Estimates, from a fitted model

Columns: ML-estimated volume per atom V₀ [Å³]; ML-estimated bulk modulus [gigapascals]; ML-estimated formation enthalpy [eV atom⁻¹]; ML-estimated maximum zone-centre phonon frequency [cm-1]
RbClC4O4 15.74 16 -0.9 1984
K3GaSi3Ag4F22 14.00 41 -2.8 785
Sr2Co(SH)6 16.28 33 -0.9 2221
K2Li18Ge17 19.64 32 -0.28 430
NaYGeO4 13.98 90 -2.8 805
CsCeRbTe3 43.5 17 -1.4 168
rubidium hexafluorophosphate 15.03 13 -3.0 849
NaGa2Al9 18.72 63 -0.07 349
Rb2MnPS3F4 21.6 23 -2.1 801
PrSeCl 24.9 65 -2.4 234
CrCu1.1875Au0.0625As2 15.69 100 -0.19 301
NbTi2 17.62 120 -0.03 276
Rb3Tb2La3O9 18.76 78 -3.2 574
ScH4C6SeO2F3 12.67 14 -1.0 3161
Sm2Ge5Ir3 18.01 150 -0.77 268
Ti4H4 9.86 120 -0.39 1391
PdH9Nb4Cl3 11.54 55 -0.47 1890
Ba2FeO4F (P2_1/c) 16.01 71 -2.6 810
YCCs 30.4 27 -0.17 542
SnAg2H6C4Cs2F6 (P2_1/c) 15.23 16 -1.1 2584
In0.97Yb0.03Ga7O12 10.92 180 -2.2 763
HoSnIr (P-62m) 20.6 130 -0.9 210
AsH3MnNOF9 12.06 19 -1.9 2077
Si2Cu 15.55 110 0.00 430
FePt5Sb 15.75 210 -0.27 212
KV3NiO9 14.68 44 -2.2 979
TiPH5O7 9.61 35 -1.9 3203
NaNb0.4Sb0.6O3 12.51 90 -2.2 828
CoF6Li3 9.95 54 -2.8 632
BH4Zr6SeBr3N2 15.42 75 -1.4 1222
NbOF4 14.82 19 -2.9 982
Br5Ce2 (P21/m) 31.7 24 -2.2 182